A fitted model's guesses for possibly hypothetical materials:

| compound | symmetry | case | method | remark | result |
|---|---|---|---|---|---|
| monoclinic Pd<sub>8</sub>AgV<sub>2</sub> | C2/m, #12 | - | ML-DFT-r2SCAN | - | volume-specific absorption cross-section σ<sub>abs</sub>/V of a small sphere in H₂O (400–700 nm) 11.4 μm²/μm³ |
| Li(110)/LaPO<sub>4</sub>(010) | - | - | ML-r²SCAN+rVV10 | this method failed a lab check | work of adhesion (limited to the metal's work of cohesion) 0.66 J m-2 |
| trigonal TlBeSbCl<sub>6</sub> | P3, #143 | - | ML-r²SCAN+rVV10 shifted to the HSE06 gap | - | E<sub>onset</sub> (direct absorption, α = 1/μm) 4.79 eV |
| monoclinic CdSn<sub>2</sub>F<sub>6</sub> | P2<sub>1</sub>/c, #14 | - | ML-DFT-r2SCAN | - | κ<sub>min</sub> 0.366 W/m·K |
| rhombohedral GdBiO<sub>3</sub> | R-3c, #167 | - | ML-DFT-r2SCAN | - | widest gap in the phonon density of states 14 1/cm |
| rhombohedral Mn<sub>2</sub>FeTaO<sub>6</sub> | R3, #146 | for T = 300 K | ML-r²SCAN+U | - | κ<sub>lat</sub> 5.0 W/m·K |
| orthorhombic strontium peroxide | Immm, #71 | for T = 300 K | ML-DFT-r2SCAN | - | C<sub>V</sub>/V 2.29 MJ/(m³ K) |
| tetragonal Li<sub>2</sub>SrSiS<sub>4</sub> | I-42m, #121 | - | ML-DFT-r2SCAN | - | electron effective mass along c 0.46 m₀ |